Estimates, from a fitted model

# ML-estimated band-gap energy [eV]; ML-estimated atomic volume [Å³]; ML-estimated highest phonon frequency [cm⁻¹]; ML-estimated enthalpy of formation ΔH_f [eV/atom]; ML-estimated Debye characteristic temperature [K]
Br6Pb4S (Imm2), 2.77 30 202 -0.88 123
Fe0.4Co0.6F2, 4.96 11.9 528 -2.40 418
LaCoSO, 0.98 16.8 479 -2.19 297
Cu2MoSO7, 2.12 12.6 1166 -1.40 296
K4NaClO2 (P2_1/c), 3.12 24 364 -1.55 266
Co0.5Re0.85BiSe0.5, 0.18 20 274 -0.03 196
KGdGeSe4, 2.32 29 291 -1.28 178
Ga0.92Al0.08As, 1.51 23 346 -0.43 342